Estimated by a model fitted to DFT

formula & case & method & result \\
\hline
wurtzite GaN & Ca at a site normally held by Ga directly beside Br at a site normally held by N & ML-estimated HSE06 & complex binding energy with E_F at the conduction band's bottom 0.66 eV \\
baddeleyite (ZrO2) & Ta on Zr's site next to Zn on Zr's site & ML-estimated HSE06 & binding energy of the -1 complex 0.58 eV \\